1. Co(0001) on top of rutile-type SiO₂(110): ML-r2SCAN+rVV10 with HSE06 band edges barrier height ΦBn 3.7 eV
2. Ca(111) on top of ZnTiO₃(101̄4): ML-r2SCAN+rVV10 with HSE06 band edges barrier height ΦBn 0.8 eV
3. Cu(111) on top of Bi₂O₃(1̄01): ML-r2SCAN+rVV10 with HSE06 band edges barrier height ΦBn 1.5 eV
4. K(110) on MgO(001) (rock salt structure): ML-r2SCAN+rVV10 with HSE06 band edges barrier height ΦBn 2.4 eV
5. In(101) on top of Li-terminated LiAlO₂(101): ML-r2SCAN+rVV10 with HSE06 band edges barrier height ΦBn 2.4 eV
6. Sn(100) on top of Na₂O(111): ML-r2SCAN+rVV10 with HSE06 band edges barrier height ΦBn 2.1 eV
7. Ta(110) on WO3(−101) (monoclinic tungsten trioxide structure): ML-r2SCAN+rVV10 with HSE06 band edges barrier height ΦBn -0.1 eV
8. W(110) on top of Ta₃N₅(110): ML-r2SCAN+rVV10 with HSE06 band edges barrier height ΦBn 0.4 eV
9. Bi(0001) on top of Si-terminated La₂SiO₅(010): ML-r2SCAN+rVV10 with HSE06 band edges barrier height ΦBn 2.6 eV
10. Mo(110) on top of MgO(110): ML-r2SCAN+rVV10 with HSE06 band edges barrier height ΦBn 2.6 eV
11. Zn(0001) on top of La₂SiO₅(1̄01): ML-r2SCAN+rVV10 with HSE06 band edges barrier height ΦBn 2.7 eV
12. Cd(0001) on top of AlF₃(101̄0): ML-r2SCAN+rVV10 with HSE06 band edges barrier height ΦBn 1.6 eV
13. Sr(001) on top of La₂O₃(0001): ML-r2SCAN+rVV10 with HSE06 band edges barrier height ΦBn 0.7 eV
14. NiAl(110) on CaF2(111) (fluorite structure): ML-r2SCAN+rVV10 with HSE06 band edges barrier height ΦBn 3.4 eV
15. NiAl(110) on Y2O3(110) (bixbyite structure): ML-r2SCAN+rVV10 with HSE06 band edges barrier height ΦBn 2.1 eV
16. Mo(110) on LiYF4(112) (scheelite structure): ML-r2SCAN+rVV10 with HSE06 band edges barrier height ΦBn 3.7 eV
17. Mo(110) on top of LaInO₃(001): ML-r2SCAN+rVV10 with HSE06 band edges barrier height ΦBn 0.8 eV
18. Al(111) on Ca-ended CaTiO3(010) (orthorhombic perovskite structure): ML-r2SCAN+rVV10 with HSE06 band edges barrier height ΦBn 0.2 eV
19. Ru(0001) on SiO2(001) (α-cristobalite structure): ML-r2SCAN+rVV10 with HSE06 band edges barrier height ΦBn 3.6 eV
20. Na(110) on top of LiCl(110): ML-r2SCAN+rVV10 with HSE06 band edges barrier height ΦBn 2.3 eV
21. Cu₃Au(111) on top of PbF₂(110): ML-r2SCAN+rVV10 with HSE06 band edges barrier height ΦBn 2.5 eV
22. Al(111) on top of AlF₃(101̄0): ML-r2SCAN+rVV10 with HSE06 band edges barrier height ΦBn 2.0 eV
23. Ag(001) on top of BaF₂(111): ML-r2SCAN+rVV10 with HSE06 band edges barrier height ΦBn 3.4 eV
24. Ga(010) on AlF3(10−10) (rhombohedral trifluoride structure): ML-r2SCAN+rVV10 with HSE06 band edges barrier height ΦBn 2.8 eV
25. Pd(001) on WO3(010) (monoclinic tungsten trioxide structure): ML-r2SCAN+rVV10 with HSE06 band edges barrier height ΦBn 0.1 eV
26. TiAl(101) on top of Si-terminated La₂SiO₅(010): ML-r2SCAN+rVV10 with HSE06 band edges barrier height ΦBn 1.6 eV
27. CuPd(110) on top of quartz-type GeO₂(0001): ML-r2SCAN+rVV10 with HSE06 band edges barrier height ΦBn 0.5 eV
28. Sn(100) on top of YOF(0001): ML-r2SCAN+rVV10 with HSE06 band edges barrier height ΦBn 3.1 eV
29. Cd(0001) on top of Li₃PO₄(110): ML-r2SCAN+rVV10 with HSE06 band edges barrier height ΦBn 4.6 eV
30. Pb(111) on SrHfO3(001) (orthorhombic perovskite structure): ML-r2SCAN+rVV10 with HSE06 band edges barrier height ΦBn 2.1 eV
31. Ta(110) on top of corundum-type Ga₂O₃(011̄2): ML-r2SCAN+rVV10 with HSE06 band edges barrier height ΦBn 0.6 eV
32. Ag(001) on top of Nb₂O₅(111): ML-r2SCAN+rVV10 with HSE06 band edges barrier height ΦBn 0.5 eV